Predictions of a model fitted to DFT for known or invented materials (not calculations):

Sb–P–Te–S glass (23 at.% Sb, 7 at.% P, 64 at.% Te and 6 at.% S) | ML-r²SCAN with HSE06's shift (remark: a learned potential made the glass; this method failed a lab check) | estimated optical band gap (Tauc): 0.6 eV
ScTaO$_{x}$ glass (Sc:Ta = 62:38) | ML-r²SCAN with HSE06's shift (remark: a learned potential made the glass; this method failed a lab check) | estimated optical band gap (Tauc): 5.0 eV
amorphous Se78B22 oxynitride with 15% N | ML-r²SCAN with HSE06's shift (remark: a learned potential made the glass; this method failed a lab check) | estimated optical band gap (Tauc): 3.8 eV
amorphous Ca54Ti46 oxide | ML-r²SCAN with HSE06's shift (remark: a learned potential made the glass; this method failed a lab check) | estimated optical band gap (Tauc): 4.7 eV
Ba–Te–Se–S glass (17 at.% Ba, 17 at.% Te, 46 at.% Se and 20 at.% S) | ML-r²SCAN with HSE06's shift (remark: a learned potential made the glass; this method failed a lab check) | estimated optical band gap (Tauc): 1.4 eV
Ga–Ge–Sb–Se glass (14 at.% Ga, 31 at.% Ge, 27 at.% Sb and 28 at.% Se) | ML-r²SCAN with HSE06's shift (remark: a learned potential made the glass; this method failed a lab check) | estimated optical band gap (Tauc): 0.4 eV
amorphous Mo56Sc44 oxynitride with 49% N | ML-r²SCAN with HSE06's shift (remark: a learned potential made the glass; this method failed a lab check) | estimated optical band gap (Tauc): 3.0 eV
Si-B-Mg-O-N glass (cation ratio Si:B:Mg = 55:32:13, N/(N+O) = 0.48) | ML-r²SCAN with HSE06's shift (remark: a learned potential made the glass; this method failed a lab check) | estimated optical band gap (Tauc): 5.1 eV